Machine-learning estimates for possibly hypothetical materials

BeAg2Sb (P4/mmm)
functional: ML-r²SCAN
interband ε2 (5 eV): 5.73

AgPbSbTe$_{3}$ (Imm2, orthorhombic)
functional: ML-r2SCAN+rVV10
interband ε2 (5 eV): 3.55